Surrogate-model predictions

| compound | method | remark | work of separation [J/m²] |
|---|---|---|---|
| TiS2(0001) (P-3m1)/Pb3O4(110) (Pbam) interface | ML-predicted r2SCAN+rVV10 | - | 0.3 |
| RbCaF3(100) (Pm-3m)/Te(10-10) (P3121) interface | ML-predicted r2SCAN+rVV10 | - | 0.2 |
| I41/a BaMoO4(112) on Fd-3m Si(100) | ML-predicted r2SCAN+rVV10 | - | 1 |
| Sb(0001) (R-3m)/AlSb(111)B (F-43m) interface | ML-predicted r2SCAN+rVV10 | this method failed a lab check: work of separation | 0.4 |
| I41/a SrMoO4(101) on R3m MoS2(0001) | ML-predicted r2SCAN+rVV10 | - | 0.3 |
| Co2MnGe(110) (Fm-3m)/GaAs(110) (F-43m) interface | ML-predicted r2SCAN+rVV10 | this method failed a lab check: work of separation | 2.2 |
| Fm-3m NdS(100) on F-43m BP(100) | ML-predicted r2SCAN+rVV10 | this method failed a lab check: work of separation | 1.8 |
| C2/c LaNbO4(010) on Pca21 ZrO2(210) | ML-predicted r2SCAN+rVV10 | - | 1.9 |
| W(100) (Im-3m)/ZrO2(001) (P42/nmc) interface | ML-predicted r2SCAN+rVV10 | this method failed a lab check: work of separation | 2.8 |
| ZrB12(111) (Fm-3m)/TaB2(0001) (P6/mmm) interface | ML-predicted r2SCAN+rVV10 | - | 7.3 |
| NiO(100) (Fm-3m)/GeO2(101) (P42/mnm) interface | ML-predicted r2SCAN+rVV10 | - | 0.8 |
| CsCl(100) (Pm-3m)/Cu2CdSnS4(001) (I-42m) interface | ML-predicted r2SCAN+rVV10 | - | 0.4 |
| WB2(10-12) (P63/mmc)/MgO(100) (Fm-3m) interface | ML-predicted r2SCAN+rVV10 | this method failed a lab check: work of separation | 1.5 |
| SrHg(110) (Pm-3m)/LaInO3(110) (Pnma) interface | ML-predicted r2SCAN+rVV10 | this method failed a lab check: work of separation | 1.7 |
| Ru(0001) (P63/mmc)/ZrB2(10-11) (P6/mmm) interface | ML-predicted r2SCAN+rVV10 | - | 4.6 |
| NbSi2(10-11) (P6222)/Ti2AlC(0001) (P63/mmc) interface | ML-predicted r2SCAN+rVV10 | - | 4.3 |
| La4Ti3O12(10-14) (R-3)/GdTaO4(001) (P2/c) interface | ML-predicted r2SCAN+rVV10 | - | 1.6 |
| ThRh3(100) (Pm-3m)/Li3Sb(100) (Fm-3m) interface | ML-predicted r2SCAN+rVV10 | this method failed a lab check: work of separation | 2.7 |
| I41/amd Sn(101) on R-3c Fe2O3(10-11) | ML-predicted r2SCAN+rVV10 | this method failed a lab check: work of separation | 1.2 |
| HfC(100) (Fm-3m)/NiTiO3(10-11) (R-3) interface | ML-predicted r2SCAN+rVV10 | this method failed a lab check: work of separation | 1.5 |
| Ac(100) (Fm-3m)/ZrTe2(0001) (P-3m1) interface | ML-predicted r2SCAN+rVV10 | - | 1.6 |
| Ga(010) on top of HfC(001) | ML-predicted r2SCAN+rVV10 | this method has passed no lab check, and failed one on pairs that react | 2 |
| Pnma Co2Si(001) on Pm-3n V3Ge(100) | ML-predicted r2SCAN+rVV10 | - | 4.4 |
| CrB4(100) (Pnnm)/Zr3Si(110) (P42/n) interface | ML-predicted r2SCAN+rVV10 | - | 5.6 |
| K(110) on top of VN(001) | ML-predicted r2SCAN+rVV10 | this method has passed no lab check, and failed one on pairs that react | 0.7 |
| LaRh2(100) (Fd-3m)/SrTe(100) (Fm-3m) interface | ML-predicted r2SCAN+rVV10 | this method failed a lab check: work of separation | 1.2 |
| I4/mmm ZrH2(101) on I4/mcm TlInSe2(211) | ML-predicted r2SCAN+rVV10 | this method failed a lab check: work of separation | 0.9 |
| LiPd(10-10) (P-6m2)/Pb2ZrTiO6(100) (I4mm) [perovskite (110)] interface | ML-predicted r2SCAN+rVV10 | this method failed a lab check: work of separation | 1.7 |
| CaAgP(10-10) (P-62m)/MgCl2(0001) (P-3m1) interface | ML-predicted r2SCAN+rVV10 | - | 0.3 |
| PrMg(100) (Pm-3m)/PtSn(10-10) (P63/mmc) interface | ML-predicted r2SCAN+rVV10 | - | 2.6 |
| HfGe2(010) (Cmcm)/CrSi2(10-10) (P6222) interface | ML-predicted r2SCAN+rVV10 | this method failed a lab check: work of separation | 3.3 |
| Co(0001) on top of YTaO4(010) | ML-predicted r2SCAN+rVV10 | this method failed a lab check: a work of adhesion's change between two substrates | 1 |